Surrogate-model predictions for known or invented materials:

Crystal, Symmetry, Theory, me* (DOS) [m_0]
Fr₂Np₂PO₄F₇, "P2₁/c, monoclinic", ML-DFT-r2SCAN, 17.4
Er₂SiO₄Se, "Pbcm, orthorhombic", ML-DFT-r2SCAN, 1.92
Sn₂BeN₂, "P6₃/mmc, hexagonal", ML-HSE06 + spin-orbit coupling, 0.85
t-SnBaF₄, -, ML-r2SCAN+rVV10, 1.64